# Properties predicted by machine learning for possibly hypothetical materials

Within ML-DFT-r2SCAN, AgBiHfS4 (Imma) is found to have a longitudinal sound speed of 3.9 km/s.

Gd3Hf2 (R-3, no. 148) was studied in ML-DFT-r2SCAN, where its longitudinal sound speed equals 3.1 km/s.

MgMn4O5 (P3m1) was studied in ML-DFT-r2SCAN, where its longitudinal sound speed equals 6.3 km/s.

Within ML-DFT-r2SCAN, Hf2Mg8Zn9Au3 (Cccm, no. 66) is found to have a longitudinal sound speed of 4.2 km/s.

Ca2CrPt3Sn4 (P-4m2, no. 115) was studied in ML-DFT-r2SCAN, where its longitudinal sound speed equals 3.6 km/s.

Within ML-DFT-r2SCAN, VAg (P4/mmm, no. 123) is found to have a longitudinal sound speed of 4.5 km/s.

Al2GeS (Pna2_1, no. 33) was studied in ML-DFT-r2SCAN, where its longitudinal sound speed equals 6.3 km/s.

Ca2Zn3Ta4Al (P-4m2, no. 115) was studied in ML-DFT-r2SCAN, where its longitudinal sound speed equals 4.1 km/s.

Within ML-r2SCAN+rVV10, Cs2MgHfS4 (Fddd) is found to have a longitudinal sound speed of 2.8 km/s.

Y13VZn3Si3Ru9 (I4/mmm) was studied in ML-DFT-r2SCAN, where its longitudinal sound speed equals 5.0 km/s.

MgZrAl2 (P4/mmm, no. 123) was studied in ML-DFT-r2SCAN, where its longitudinal sound speed equals 7.1 km/s.

MgNiCu (Cmcm) was studied in ML-DFT-r2SCAN, where its longitudinal sound speed equals 5.3 km/s.

Within ML-DFT-r2SCAN, CrNiB3 (Cmcm, no. 63) is found to have a longitudinal sound speed of 8.9 km/s.

Na6W10O33 (P-1, no. 2) was studied in ML-DFT-r2SCAN, where its longitudinal sound speed equals 4.2 km/s.

Ca2Pa2TiS5O4 (P1, no. 1) was studied in ML-DFT-r2SCAN, where its longitudinal sound speed equals 5.0 km/s.

Within ML-DFT-r2SCAN, NaLiAs2W2O12 (P-31c) is found to have a longitudinal sound speed of 4.7 km/s.